Rough figures, taken from calculations and perturbed at random

SiGe, ordered as zinc blende (the real alloy is random), substitutional Sb on the Si site paired with P substituting for Si at nearest-neighbour distance by approximate HSE06 (remark: P_Si(+1) can rearrange into a lower defect) → binding energy associated with P_Si(+1) + Sb_Si(+1) + e⁻ → P_Si–Sb_Si(+1) -0.22 eV
c-Si, one Cu atom in an interstitial position in the first coordination shell of Zn on the Si sublattice by approximate HSE06 → position of the +1/0 level above the VBM -0.04 eV
HfZrO4 in Pc, Mg on Hf's site next to Ti on Hf's site, an ordered alloy by approximate HSE06 → -3/-4 ionization level above the VBM 5.81 eV
4H-SiC, S occupying one C site directly beside the Si_C substitutional defect by approximate HSE06 → binding energy (attraction positive) for S_C(+1) + Si_C(0) → S_C–Si_C(+1) 0.36 eV
corundum (Al2O3), Zn-on-Al substitution in the first coordination shell of a vacancy on the Al sublattice by approximate HSE06 (remark: Zn_Al–v_Al(-4) may not be converged; Zn_Al–v_Al can rearrange into a lower defect) → -3/-4 ionization level above the VBM 2.72 eV
monoclinic Ga2O3, S on O's site next to interstitial H by approximate HSE06 → stabilization energy of the pair in S_O(+2) + H_i(+1) → S_O–H_i(+3) -0.89 eV
tetragonal GeO2, Ga-on-Ge substitution in the first coordination shell of Si occupying one Ge site by approximate HSE06 → neutral binding energy 0 eV
cubic Y2O3 in Ia-3, N_O-V_Y pair by approximate HSE06 → binding energy for all-neutral constituents 4.52 eV
monoclinic ZrO2 in P21/c, complex of a Zr vacancy and interstitial H by approximate HSE06 (remark: the host may rearrange around v_Zr–H_i(+1); the host may rearrange around v_Zr–H_i(0)) → ε(+1/0) − E_V 0.93 eV
monoclinic HfO2, Sc substituting for Hf with Ba on the Hf sublattice as its nearest neighbour by approximate HSE06 (remark: the host may rearrange around Ba_Hf–Sc_Hf(-1); the host may rearrange around Ba_Hf(0)) → complex binding energy, Ba_Hf(0) + Sc_Hf(-1) → Ba_Hf–Sc_Hf(-1) 1.1 eV
MgO in Fm-3m, Na_Mg substitutional defect as a nearest neighbour of the B-on-Mg substitution by approximate HSE06 → location of ε(0/-1) above the valence band edge 6.61 eV
wurtzite GaN, As on N's site next to S on N's site by approximate HSE06 → E_B (neutral) -0.4 eV